Surrogate-model predictions

ML-r2SCAN+rVV10 predicts that the CoPt(100)/ZrOS(110) interface (remark: this method failed a lab check: work of separation) has an interfacial work of separation of 1.78 J m⁻².

ML-r2SCAN+rVV10 gives the Y4C5(010)/Cu(100) interface an interfacial work of separation of 2.56 J m⁻².

ML-r2SCAN+rVV10 gives the TiW(100) [bcc (100)]/LiGa(100) interface an interfacial work of separation of 3.11 J m⁻².

ML-r2SCAN+rVV10 gives the Bi(0001)/MgF2(100) interface (remark: this method failed a lab check: work of separation) an interfacial work of separation of 0.22 J m⁻².

ML-r2SCAN+rVV10 gives the Cs(100)/Sc2Si2O7(010) interface (remark: this method failed a lab check: work of separation) an interfacial work of separation of 0.49 J m⁻².

ML-r2SCAN+rVV10 gives the IrGe(001)/TlSbTe2(11-20) interface (remark: this method failed a lab check: work of separation) an interfacial work of separation of 1.07 J m⁻².

ML-r2SCAN+rVV10 predicts that Pm-3m YbHg(111) on P-3m1 Ni2In3(01-11) has an interfacial work of separation of 1.95 J m⁻².

ML-r2SCAN+rVV10 gives the Nb3Pt(100)/TaGe2(10-11) interface an interfacial work of separation of 4.05 J m⁻².